Neural-network predictions for known or invented materials

## FeW [P-62c], (10-10) face
ML-r²SCAN results
electron work function: 4.51 eV

## SnLa3 [Pm-3m], (1 1 0) face
ML-r²SCAN results
electron work function: 2.73 eV

## Pt2La3 [C2/m], (0 0 1) face
ML-r²SCAN results
electron work function: 2.67 eV

## Cu3K2Te3 [P4/nmm], (0 0 1) face
ML-r2SCAN+rVV10 results
electron work function: 1.95 eV

## BeNi5Ge3 [P63/mcm], (10-10) face
ML-r²SCAN results
electron work function: 4.88 eV

## ScTi2Ge [Cmcm], (010) surface
ML-r2SCAN+rVV10 results
electron work function: 3.05 eV

## Pd2Sb [Pnnm], (1 0 0) face
ML-r²SCAN results
electron work function: 4.68 eV

## Hf6BAs2 [P-31m], (10-11) face
ML-r²SCAN results
electron work function: 3.47 eV